# Neural-network predictions for materials that may not exist (not simulated directly)

ML-r2SCAN+rVV10 with HSE06 band edges run on R-3m RbSmO2(10-14) on P63mc ZnO(0001)A (remark: 4f levels left out) finished: barrier height for holes going from RbSmO₂ to ZnO = -0.36 eV
ML-HSE06 run on orthorhombic perovskite CoO₃Y, point defect Mg_Y (remark: further charges may be stable) finished: (0/-1) charge transition level above the VBM = 0.69 eV
ML-HSE06 run on TlAgTiO₄ (thallium silver titanium oxide) (space group R3m) finished: predicted band gap Eg = 1.76 eV
ML-PBEsol+U run on BaCaFSb (space group P4/nmm) finished: ε∞ = 6.57
ML-r²SCAN run on MnNiGe (manganese nickel germanide) (space group Pnma), (101) slab finished: workfunction = 4.37 eV
ML-HSE06 run on Ba₄PdO₆ (barium palladium oxide) (space group C2/c) finished: predicted band gap Eg = 2.95 eV
ML-r²SCAN run on ScCo/4H-SiC(0001) Schottky junction finished: interfacial energy = 1.52 J m-2
ML-r²SCAN run on AgLa₂LiO₂Te₂ (space group P4̄m2) (remark: without LO-TO splitting) finished: ω_max(Γ) = 452 cm^-1
ML-r²SCAN run on Li in the Co matrix (T = 600 K) finished: grain boundary segregation free energy = -0.24 eV
ML-r²SCAN run on B₈BaHfO₂₄Sc₆ (space group P1̄) finished: high-frequency dielectric constant ε∞ (r2SCAN) = 3.50
ML-HSE06 run on Ba₃InP₃ (barium indium phosphide) (space group Pnma), (001) slab, from the bulk band edges finished: ionization potential = 2.49 eV
ML-r2SCAN+rVV10 run on AgCuS₃SiTeZn (space group P1) finished: electron effective mass m* = 0.237 m₀